Calculated results with some random noise added

[approximate HSE06] monoclinic HfO2, S on O's site next to interstitial Li (remark: S_O–Li_i(+7) may not be converged; S_O–Li_i(+5) may not be converged; the host may rearrange around S_O–Li_i(+7); a level of S_O–Li_i may be missing): transition level above valence band (+7/+5) = 0.72 eV